Properties predicted by machine learning for real and hypothetical materials (not simulated directly):

Calculations on gamma-Bi2MoO6 with ML-r2SCAN (remark: without LO-TO splitting) yield a top optical phonon of 939 cm⁻¹.

Calculations on orthorhombic sodium trifluorozincate in Cmcm with ML-r2SCAN yield a bulk modulus of 76 GPa.

With an ML model of a dielectric-dependent hybrid + spin-orbit coupling, we obtain for the interface of La0.5Bi0.5Sc0.25Lu0.75O3 with SrZr0.75Sn0.25O3 on Sr0.5Pb0.5HfO3(001) (remark: this method failed a lab check) a hole barrier from the first layer into the second of 1.27 eV.

With ML-HSE06, we obtain for a Si-site vacancy in orthorhombic Sr3SiO in Imma (remark: further charges may be stable) a transition level above valence band (+1/0) of 0.59 eV.

Calculations on WB(001) [I41/amd]/Ti2AlC(0001) [P63/mmc] with ML-r2SCAN+rVV10 (remark: this method failed a lab check) yield a work of separation of 5.45 J/m².

With ML-r2SCAN, we obtain for an orthorhombic HgAlCrS4(110) slab in Imma a surface energy of 0.57 J/m².

Calculations on the (001) surface of MoO3 in P-1 with ML-r2SCAN yield an ionization potential of 8.23 eV.

With ML-r2SCAN on a learned potential's paths, we obtain for V_Pd migration in cubic Pd3Mg in Pm-3m (path: the easiest) a migration barrier of 0.83 eV.